Values estimated by a neural network for possibly hypothetical materials.

We ran ML-r²SCAN on Sc6Co3O [R-3m] and found that its max. plasma freq. is 1.6 eV.

We ran ML-r²SCAN on Cu3Pd8PtO13 [I-4m2, tetragonal] and found that its max. plasma freq. is 1.3 eV.

When CaPd3Pt2 [P6/mmm] is calculated with ML-r²SCAN, the max. plasma freq. is 5.9 eV.

When AgVSbS4 [Imma, orthorhombic] is calculated with ML-r²SCAN+rVV10, the max. plasma freq. is 1.3 eV.

We ran ML-r²SCAN on SrLaCuPt2 [I-4m2] and found that its max. plasma freq. is 3.5 eV.

We ran ML-r²SCAN on In2GaGe [Amm2, orthorhombic] and found that its max. plasma freq. is 8.1 eV.

We ran ML-r²SCAN on Hf2Pd4Pt2B [I4/mmm, tetragonal] and found that its max. plasma freq. is 3.2 eV.

We ran ML-r²SCAN on MnPdIn2 [I4/mmm] and found that its max. plasma freq. is 4.9 eV.